Machine-learning estimates, not calculations

We ran estimated HSE06 hybrid DFT on a defect pair of C incorporated on the O sublattice and interstitial Fe (C<sub>O</sub>–Fe<sub>i</sub>) in baddeleyite-type HfO<sub>2</sub> and found that its binding energy (positive if they attract) (C_O(+4) + Fe_i(+2) → C_O–Fe_i(+6)) is -0.62 eV.
When a defect pair of Ga incorporated on the Hf sublattice and interstitial H (Ga<sub>Hf</sub>–H<sub>i</sub>) in ordered Hf<sub>0.5</sub>Zr<sub>0.5</sub>O<sub>2</sub> (No. 7) (long-range-ordered alloy) is calculated with ML-predicted HSE06 hybrid DFT, the binding energy (positive if they attract) (Ga_Hf(-1) + H_i(-1) → Ga_Hf–H_i(-2)) is 0.17 eV.
When a defect pair of Be incorporated on the Ga sublattice and an O self-interstitial (Be<sub>Ga</sub>–O<sub>i</sub>) in β-Ga<sub>2</sub>O<sub>3</sub> is calculated with ML-predicted HSE06 hybrid DFT, the binding energy (positive if they attract) (Be_Ga(-1) + O_i(0) → Be_Ga–O_i(-1)) is 0.56 eV.
When a defect pair of Cd incorporated on the Al sublattice and Sn incorporated on the Al sublattice (Cd<sub>Al</sub>–Sn<sub>Al</sub>) in theta-Al<sub>2</sub>O<sub>3</sub> is calculated with ML-predicted HSE06 hybrid DFT, the binding energy (positive if they attract) (Cd_Al(0) + Sn_Al(+1) → Cd_Al–Sn_Al(+1)) is 0.09 eV.